Estimates for ideal, clean interfaces

When the Sn-ended strontium stannate (010)/nickel (001) interface is calculated with estimated r²SCAN+rVV10 (remark: this method failed a lab check: a work of adhesion's change between two substrates), the work of separation is 2.3 J m-2. We ran estimated r²SCAN+rVV10 on tetragonal OsAl2 (001) on a cubic magnesium ditelluride (100) substrate and found that its work of separation is 1.34 J m-2. When orthorhombic Cu3Al (100) on a cubic copper (110) substrate is calculated with estimated r²SCAN+rVV10, the work of separation is 2.96 J m-2. When cubic niobium-germanium (100) on a cubic TbHg (100) substrate is calculated with estimated r²SCAN+rVV10, the work of separation is 3.26 J m-2. We ran estimated r²SCAN+rVV10 on tetragonal tungsten disilicide (110) on a cubic Co2FeAl (110) substrate and found that its work of separation is 4.21 J m-2. When I4/mmm WSi2(001) on P42/mnm MnO2(100) is calculated with estimated r²SCAN+rVV10 (remark: this method failed a lab check: work of separation), the work of separation is 2.69 J m-2. When hexagonal Nb2AlC (10-10) on a cubic ScPtSb (110) substrate is calculated with estimated r²SCAN+rVV10 (remark: this method failed a lab check: work of separation), the work of separation is 1.89 J m-2. When hexagonal YGa2 (0001) on a cubic rubidium hexachloroplumbate (111) substrate is calculated with estimated r²SCAN+rVV10 (remark: this method failed a lab check: work of separation), the work of separation is 3.49 J m-2.